Rough figures, taken from calculations and perturbed at random

baddeleyite (zirconium dioxide), Hf-Sc pair (HfZr–ScZr) by approximate HSE06 -> binding energy of the complex (positive = bound) for neutral pair from neutral constituents -0.42 eV
orthorhombic hafnia (space group Pca2$_1$, No. 29), Mg-Ti pair (MgHf–TiHf) by approximate HSE06 (remark: the host may rearrange around Mg_Hf–Ti_Hf(+1); a lower state of Mg_Hf–Ti_Hf(+1) may be missing; the host may rearrange around Mg_Hf(+1)) -> binding energy of the complex (positive = bound) for $\mathrm{Mg_{Hf}}^{1+}$ + $\mathrm{Ti_{Hf}}^{0}$ → ($\mathrm{Mg_{Hf}}$–$\mathrm{Ti_{Hf}}$)$^{1+}$ 0.93 eV
diamond-cubic germanium (space group Fd$\bar{3}$m, No. 227), H-H pair ($\mathrm{H_{i}}$–$\mathrm{H_{i}}$) by approximate HSE06 -> binding energy of the complex (positive = bound) for neutral pair from neutral constituents 2.74 eV
4H-SiC (space group P63mc), Mg on Si's site next to a vacancy of C by approximate HSE06 (remark: at or just beyond a band edge in HSE06) -> charge-state transition level (2+/1+) referenced to the VBM 0.04 eV
α-aluminum oxide (space group R$\bar{3}$c, No. 167), Ga-Ge pair (GaAl–GeAl) by approximate HSE06 -> binding energy of the complex (positive = bound) for $\mathrm{Ga_{Al}}^{0}$ + $\mathrm{Ge_{Al}}^{1+}$ → ($\mathrm{Ga_{Al}}$–$\mathrm{Ge_{Al}}$)$^{1+}$ 0.07 eV
wurtzite AlN (space group P63mc), Be on Al's site next to Be on Al's site by approximate HSE06 -> charge-state transition level (1−/2−) referenced to the VBM 1.55 eV
InGaZnO4 (space group P2/m), Hf on In's site next to interstitial O, an ordered alloy by approximate HSE06 -> binding energy of the complex (positive = bound) for $\mathrm{Hf_{In}}^{1+}$ + $\mathrm{O_{i}}^{0}$ → ($\mathrm{Hf_{In}}$–$\mathrm{O_{i}}$)$^{1+}$ 0.59 eV
zinc-blende CdTe (space group F-43m), As on Te's site next to interstitial H by approximate HSE06 -> binding energy of the complex (positive = bound) for $\mathrm{As_{Te}}^{1-}$ + $\mathrm{H_{i}}^{1+}$ → ($\mathrm{As_{Te}}$–$\mathrm{H_{i}}$)$^{0}$ 1.21 eV
quartz (silica) (space group P3$_2$21, No. 154), P-P pair (PSi–PSi) by approximate HSE06 (remark: the host may rearrange around P_Si–P_Si(0)) -> binding energy of the complex (positive = bound) for $\mathrm{P_{Si}}^{1-}$ + $\mathrm{P_{Si}}^{1+}$ → ($\mathrm{P_{Si}}$–$\mathrm{P_{Si}}$)$^{0}$ 2.36 eV
A-lanthana, vacancy-H pair ($\mathrm{V_{O}}$–$\mathrm{H_{i}}$) by approximate HSE06 (remark: the atom fills the vacancy) -> binding energy of the complex (positive = bound) for $\mathrm{V_{O}}^{2+}$ + $\mathrm{H_{i}}^{1-}$ → ($\mathrm{V_{O}}$–$\mathrm{H_{i}}$)$^{1+}$ 1.19 eV
tetragonal germania, As-vacancy pair (AsGe–VO) by approximate HSE06 -> charge-state transition level (3+/1+) under the CBM 2.26 eV
zinc-blende InP (space group F-43m), Zn on In's site next to Zn on In's site by approximate HSE06 -> binding energy of the complex (positive = bound) for Fermi energy at mid-gap -0.48 eV
c-silicon, Au-C pair (AuSi–CSi) by approximate HSE06 -> charge-state transition level (0/1−) referenced to the VBM 1.25 eV
Y2O3 (space group Ia-3), Pt migration by the interstitial mechanism, bixbyite, charge +2 by approximate r²SCAN -> 3D migration energy barrier E$_m$ 1.29 eV
tetragonal hafnium silicate (space group I4$_1$/amd, No. 141), Si-vacancy pair (SiHf–VHf) by approximate HSE06 (remark: the host may rearrange around Si_Hf–v_Hf(+3); the host may rearrange around v_Hf(+2)) -> binding energy of the complex (positive = bound) for $\mathrm{Si_{Hf}}^{1+}$ + $\mathrm{V_{Hf}}^{2+}$ → ($\mathrm{Si_{Hf}}$–$\mathrm{V_{Hf}}$)$^{3+}$ 1.93 eV
bulk 2H-tungsten disulfide, $\mathrm{C_{i}}$ migration, neutral by approximate HSE06 -> ΔE$_m$ for migration in the (0 0 1) plane 2.21 eV
Ti (space group P63/mmc), He migration by the interstitial mechanism, hcp by approximate r²SCAN -> 3D migration energy barrier E$_m$ 0.39 eV
wurtzite gallium nitride (space group P6$_3$mc, No. 186), O-vacancy pair (ON–VN) by approximate HSE06 -> charge-state transition level (1+/0) under the CBM 0.23 eV
HfZrO4 (space group Pc), Al on Zr's site next to La on Hf's site, an ordered alloy by approximate HSE06 (remark: the host may rearrange around Al_Zr–La_Hf(0)) -> binding energy of the complex (positive = bound) for $\mathrm{Al_{Zr}}^{0}$ + $\mathrm{La_{Hf}}^{0}$ → ($\mathrm{Al_{Zr}}$–$\mathrm{La_{Hf}}$)$^{0}$ 1.2 eV
Ir (space group Fm-3m), Cu migration by the vacancy mechanism, fcc, on Ir's site, paired with a vacancy of Ir by approximate r²SCAN -> 3D migration energy barrier E$_m$ 1.86 eV
Ni (space group Fm-3m), Pd migration by the vacancy mechanism, fcc, on Ni's site, paired with a vacancy of Ni by approximate r²SCAN -> 3D migration energy barrier E$_m$ 1.45 eV
Y3Al5O12 (space group Ia-3d), Mo migration by the interstitial mechanism, garnet, charge +3, unpaired electrons: 3 by approximate r²SCAN -> 3D migration energy barrier E$_m$ 1.82 eV
rhombohedral LAO, vacancy-vacancy pair (VLa–VO) by approximate HSE06 -> charge-state transition level (2+/1+) referenced to the VBM 0.45 eV
hexagonal boron nitride, B-N pair (BN–NB) by approximate HSE06 -> binding energy of the complex (positive = bound) for neutral pair from neutral constituents 6.49 eV
sinoite (disilicon dinitride oxide), P-P pair (PSi–PSi) by approximate HSE06 -> binding energy of the complex (positive = bound) for $\mathrm{P_{Si}}^{1-}$ + $\mathrm{P_{Si}}^{1-}$ → ($\mathrm{P_{Si}}$–$\mathrm{P_{Si}}$)$^{2-}$ 0.06 eV
rock-salt titanium nitride, Ga–vacancy pair moving on the Ti sublattice by approximate r²SCAN (remark: The lowest form has the vacancy as far from the guest as the definition allows, so they may repel, and be kept together only by the definition) -> 3D migration energy barrier E$_m$ 3.83 eV